Estimated by a model fitted to DFT

| Compound | Symmetry | System | Functional | Remark | Result |
|---|---|---|---|---|---|
| 4H-silicon carbide | P63mc | defect pair of substitutional Ge on the Si site and substitutional vanadium on the C site | ML-HSE06 | shallow levels aren't counted | transition level above valence band (+1/0) 1.91 eV |
| bixbyite indium oxide | - | vacancy-mediated Nb diffusion on the In sublattice, q=-3 | ML-estimated r2SCAN | - | migration barrier 2.71 eV |
| monoclinic hafnium oxide | - | Mn_Hf–Sr_Hf complex | surrogate HSE06 | - | binding energy (positive if they attract) (Mn_Hf(0) + Sr_Hf(-1) → Mn_Hf–Sr_Hf(-1)) 1.1 eV |
| Si (silicon) | - | Ni_i–Si_i complex | ML-HSE06 | - | binding energy (positive if they attract) (Ni_i(0) + Si_i(+2) → Ni_i–Si_i(+2)) 0.45 eV |
| alpha-quartz SiO2 | P3221 | Be on Si's site next to Fe on Si's site | surrogate HSE06 | - | binding energy (positive if they attract) (Be_Si(-1) + Fe_Si(-1) → Be_Si–Fe_Si(-2)) 0.15 eV |